Approximate values from a learned model for real and hypothetical materials

formula & space group & system & functional & remark & result \\
\hline
junction between GaP and Ge$_{0.96875}$Si$_{0.03125}$ grown on GaAs(110) & - & - & ML-HSE06+SOC & this method failed a lab check & ΔE$_{c}$ (Si$_{0.03125}$Ge$_{0.96875}$ relative to GaP) -0.12 eV \\
InAu$_{6}$Y & Pmm2 & - & ML-r2SCAN meta-GGA & - & rigidity modulus 22.8 GPa \\
W$_{3}$HfCs$_{2}$O$_{12}$ & P4$_{3}$32 & - & ML-r2SCAN meta-GGA & - & static dielectric constant κ 27.2 \\
FeB$_{4}$ on top of Ge (111) & - & - & ML-r2SCAN with HSE06 band edges & this method failed a lab check & electron Schottky barrier 0.64 eV \\
WCrFeO$_{6}$ & P4$_{2}$nm & - & ML-r2SCAN+U and HSE06 & - & high-frequency relative permittivity 5.83 \\
SnGeSe$_{2}$ & P2$_{1}$/m & - & ML-HSE06 hybrid DFT & - & predicted energy gap 1.06 eV \\
PtGa$_{2}$ on top of In$_{2}$AsP (110) & - & - & ML-r2SCAN meta-GGA & - & areal energy density of the interface 0.70 J/m2 \\
C$_{9}$H$_{4}$N$_{2}$O$_{4}$Pb & P2$_{1}$/c & - & ML-r2SCAN meta-GGA & - & static dielectric constant κ 7.8 \\
B$_{2}$O$_{3}$ & Imm2 & - & ML-DD-r2SCANH with spin-orbit coupling & - & predicted energy gap 11.10 eV \\
amorphous Ge–Si–Te (29 at.% Ge, 22 at.% Si and 49 at.% Te) & - & - & ML-r2SCAN meta-GGA & a learned potential made the glass & static dielectric constant 18.6 \\
amorphous SiBCaYO$_{x}$ (Si:B:Ca:Y = 52:18:16:14) & - & - & ML-r2SCAN with HSE06's shift & a learned potential made the glass; this method failed a lab check & predicted Tauc gap 6.68 eV \\
C2/c Ta6S(10-1) on R-3m KErS2(10-14) & - & - & ML-r2SCAN+rVV10 with HSE06 band edges & this method failed a lab check; 4f levels left out & electron Schottky barrier 0.58 eV \\
LaAs$_{3}$S$_{6}$ & P2$_{1}$/m & - & ML-r2SCAN+rVV10 & - & hole effective mass 1.30 m_0 \\
GaSr$_{4}$N$_{3}$ & P6$_{3}$/mmc & (10$\bar{1}$2) surface plane & ML-r2SCAN+rVV10 & - & WF 2.31 eV \\
1L ZrSe$_{2}$/Nb$_{2}$CS$_{2}$ & - & - & ML-r2SCAN+rVV10 with HSE06 band edges & this method failed a lab check & electron Schottky barrier 0.74 eV \\
BaMn(NO4)2 & R-3 & - & ML-r2SCAN+U and HSE06 & - & static dielectric constant κ 8.6 \\
LaScO3/PbHf0.25Ge0.75O3 on BaTiO3(001) & - & - & an ML model of a dielectric-dependent hybrid+SOC & this method failed a lab check & ΔE$_{v}$ (LaScO$_{3}$ relative to PbHf$_{0.25}$Ge$_{0.75}$O$_{3}$) -0.80 eV \\
Ba$_{8}$Sr$_{7}$RhO$_{32}$ & P1 & one barium and one rhodium atom with their lattice sites swapped, charge: 0 & ML-r2SCAN meta-GGA & - & E$_{f}$ (close antisite pair) 3.71 eV \\
TiW$_{2}$B$_{2}$ & Cmmm & (010) surface plane & ML-r2SCAN meta-GGA & - & E$_{surf}$ 3.53 J/m2 \\
Cu$_{6}$Sb$_{2}$MoPPd & P2$_{1}$/m & neutral vacancy on the palladium sublattice (VPd), Pd-rich & ML-r2SCAN meta-GGA & - & defect formation enthalpy ΔH$_{f}$ 1.04 eV \\
rhombohedral perovskite TiHgO$_{3}$ & R3c & one titanium and one mercury atom with their lattice sites swapped, charge: 0 & ML-r2SCAN meta-GGA & - & E$_{f}$ (close antisite pair) 1.17 eV \\
Mo$_{2}$P$_{4}$O$_{15}$ & P2$_{1}$/c & - & ML-HSE06 hybrid DFT & - & predicted energy gap 2.61 eV \\
amorphous Al–As–Te (9 at.% Al, 6 at.% As and 85 at.% Te) & - & - & ML-r2SCAN+D3 & a learned potential made the glass & formation energy per atom 0.03 eV/atom \\
Pb (001) bonded to fluorite-structured SrF$_{2}$ (110) & - & - & ML-r2SCAN+rVV10 & this method failed a lab check & ideal work of separation (W$_{sep}$) 0.28 J/m2 \\